triclinic Bi$_2$CdF$_{12}$ (space group No. 2) was studied in ML-r2SCAN and r2SCAN+rVV10, where its high-frequency dielectric constant ε$_∞$ equals 2.53.